compound, symmetry, theory, refractive index
Mg2Nb4C3O12, Pbam, ML-HSE06 hybrid DFT, 2.15
Bi2NiGeO6, C2/c, ML-r2SCAN+U and PBEsol+U, 2.49
BaCaLa3MgB3O12, I-42d, ML-HSE06 hybrid DFT, 1.89
Ba2LaO3F, I4mm, ML-HSE06 hybrid DFT, 1.82
KClO3 (chlorate of potash), R3c, ML-HSE06 hybrid DFT, 1.507
BaTh(PO4)2, C2/c, ML-r2SCAN meta-GGA, 1.77
orthorhombic TaBiO4, -, ML-HSE06 hybrid DFT, 2.23
Ba2La3TaAl2N8, P21, ML-HSE06 hybrid DFT, 2.43
CaZn3O4, Cm, ML-r2SCAN meta-GGA, 2.01
Ruddlesden–Popper Sr3Sn2O7, Cmc2_1, "ML-r2SCANh, of the electrons alone, at long wavelengths", 1.90
Sr4La4Sc2Sn2O17, Pbcm, "ML-r2SCANh, of the electrons alone, at long wavelengths", 1.97
PO2, Pnma, ML-r2SCAN and r2SCAN+rVV10, 1.70
Cs3CdH5, I4/mcm, ML-HSE06 hybrid DFT, 1.75
InS2, Pa-3, ML-r2SCAN meta-GGA, 2.72
Mn3Cr3O8, C2/m, ML-r2SCAN+U and HSE06, 2.15
Ca30FeVO32, P4/mmm, ML-HSE06 hybrid DFT, 1.83